{"formula": "CuGePdS(0001) surface", "sg": "R3m", "xc": "ML-RPBE", "adsorption energy of atomic hydrogen at the GGA-RPBE level [eV]": 0.11}
{"formula": "Mg3BO4", "sg": "Pm-3m", "case": "(100) surface", "xc": "ML-RPBE", "CO adsorption energy using the revised PBE functional of Hammer, Hansen and Nørskov [eV]": -0.94}
{"formula": "intermetallic Pt3Ti2(0001) surface", "sg": "P-3m1", "xc": "an ML model of the study of adsorption in HSE06+D4 (starting from r2SCAN's structures)", "adsorption energy E_ads of CO calculated using HSE06 with the D4 dispersion correction [eV]": -1.23}
{"formula": "Hf2SiAsTe2(1 1 2) surface", "sg": "P-4m2", "xc": "an ML model of the study of adsorption in HSE06 (starting from r2SCAN+rVV10's structures)", "oxygen adsorption energy calculated with the HSE06 hybrid functional [eV]": -1.07}